Surrogate-model predictions for real and hypothetical materials (not first-principles results):

Rb₂Mg₅Te₃Se₃ (space group P-1) / ML-r2SCAN / electronic permittivity 4.3
Fr₃Cs₂Tl₁₅Sn₂₀Se₃₀ (space group I222) / ML-r2SCAN / electronic permittivity by r2SCAN 10
Ba₂O₃ (space group R-3) / ML-r2SCAN / electronic permittivity 3.6
Be₄TeO₇ (space group F-43m) / ML-HSE06 / electronic permittivity 3.1
CsPrNb₂O₇ (space group Imma) / ML-HSE06 / electronic permittivity 4.0
Zn₈Al₈BiP₇S₈ (space group R3m) / ML-r2SCAN / electronic permittivity by r2SCAN 6.8
CsLiBr₃ (space group I4/mmm) / ML-HSE06 / electronic permittivity 3.8
Fr₂MgF₄ (space group P3m1) / ML-r2SCAN / electronic permittivity 2.4
ordered Ba₀.₇₅Ca₀.₂₅Al₂O₄ (space group P2) / ML-r2SCAN / electronic permittivity 2.9
ordered Cs₁.₅Rb₀.₅MoS₄ (space group P-3m1) / ML-HSE06 / electronic permittivity 3.8
Ra₃CuGeWO₈ (space group C2/c) / ML-HSE06 / electronic permittivity 4.4
CdGaSi₃SbTeS₆ (space group P-1) / ML-r2SCAN / electronic permittivity by r2SCAN 6.2
LiAgGaF5 (space group C2/c) / ML-r2SCAN / electronic permittivity by r2SCAN 2.3
CoSb5Se5S2 (space group Pc) / ML-r2SCAN / electronic permittivity 16
BaRuO5 (space group R-3c) / ML-r2SCAN / electronic permittivity by r2SCAN 4.5
LiSnO(AsO₄) (space group C2/c) / ML-r2SCAN / electronic permittivity 3.3